formula, symmetry, functional, average volume per atom [Å³/atom]
Ga2MoZr6, "P-62m, No. 189", ML-DFT (r2SCAN), 20.7